# A fitted model's guesses for materials that may not exist (not first-principles results)

We ran ML-hybrid DFT (HSE06) on In vacancy in Ca5In2As6 (Pbam) (remark: further charges may be stable) and found that its trap depth E_c − E_t (0/1-) is 0.5 eV. We ran ML-DFT (r2SCAN) on HfCoIn₅ intermetallic (P4/mmm, No. 123) and found that its ρ_0 × λ is 17 ×10⁻¹⁶ Ω m². When Fe₂V₂O₇ (iron vanadium oxide) (P2₁/c, No. 14) is calculated with ML-r2SCAN+U and HSE06, the refractive index is 2.2. We ran ML-r2SCAN+rVV10 with HSE06 band edges on KMgF₃(100)/SnO₂(100) and found that its barrier height for electrons going from SnO₂ to KMgF₃ is 5.3 eV. We ran ML-r2SCAN+rVV10 on BaLiN (C2/m) (at 300 K) and found that its median speed of heat-carrying phonons is 2.2 km s⁻¹. We ran ML-r2SCAN+rVV10 shifted to the HSE06 gap on Ba3SiS5 (Pnma) and found that its RI at 589 nm (along c) is 2.3. We ran ML-r2SCAN+rVV10 and r2SCAN on AgInS₄Si (I4̄, No. 82) and found that its total IR intensity is 2375 km/mol. We ran ML-DFT (r2SCAN) on Ag₂Ir₈LaSn₆Sr₃ (Fddd, No. 70) and found that its K is 110 GPa. We ran ML-DFT (r2SCAN) on Ti₃Al₃Cu₄Pd intermetallic (Pmm2, No. 25) and found that its lowest principal unscreened plasma frequency is 1.9 eV. When PdRuIn₂ intermetallic (I4/mmm, No. 139) is calculated with ML-DFT (r2SCAN), the bandwidth of hyperbolic dispersion is 0.00 eV. When Al₄₇PbSi₁₆ (aluminum lead silicide) (I4/mmm, No. 139) is calculated with ML-DFT (r2SCAN), the ρ_0 × λ is 11 ×10⁻¹⁶ Ω m². When Cu₅Tc₆Si (copper technetium silicide) (Immm, No. 71) is calculated with ML-DFT (r2SCAN), the elastic modulus c12 is 193 GPa. When BaFe₂Mg₂PdZr₇ (Imm2, No. 44) is calculated with ML-DFT (r2SCAN), the real part of the dielectric function at 633 nm is -1. When BaMg₂Pd₉ intermetallic (P4/mmm, No. 123) is calculated with ML-DFT (r2SCAN), the ρλ figure of merit along the worst transport axis is 19 ×10⁻¹⁶ Ω m². We ran ML-DFT (r2SCAN) on Cu₃GaAl₂Se₆ (copper gallium aluminum selenide) (C2, No. 5) and found that its density of states effective mass of holes is 1.2 m_e. We ran ML-r2SCAN+rVV10 on the PbZrO₃(011)/MgPSe₃(0001) interface and found that its interface dipole potential is 0.3 eV. When Sr₃MgO₄ (strontium magnesium oxide) (Pmn2₁, No. 31) is calculated with ML-r2SCAN shifted to the HSE06 gap, the RI at 589 nm (along c) is 1.8. When Zr3NiAl3Pb2 (P-62m) is calculated with ML-DFT (r2SCAN), the Debye sound velocity v_D is 2.8 km s⁻¹. We ran ML-DFT (r2SCAN) on Ca₃O₆Te (R3̄, No. 148) and found that its CB1–CB2 separation is 1.2 eV. When Li₂O₉RuSi₂Zn₂ (P1, No. 1) is calculated with ML-r2SCAN shifted to the HSE06 gap, the RI at 589 nm (along c) is 1.9. When LiBr₂ (lithium bromide) (Pnma, No. 62) is calculated with ML-r2SCAN+rVV10 shifted to the HSE06 gap, the 589 nm birefringence is 1.5. We ran ML-r2SCAN+rVV10 on Ca₄K₇MnNd₇Te₁₉ (P1̄, No. 2) (at 300 kelvin) and found that its isochoric volumetric heat capacity is 1.1 MJ/(m³ K). We ran ML-r2SCAN+rVV10 shifted to the HSE06 gap on YAlIn₄S₉ (yttrium aluminum indium sulfide) (Cm, No. 8) and found that its Abbe number is 12. We ran ML-DFT (r2SCAN) on Sr3MgPoO6 (R-3c) and found that its Debye temperature θ_D from the average phonon frequency is 509 K.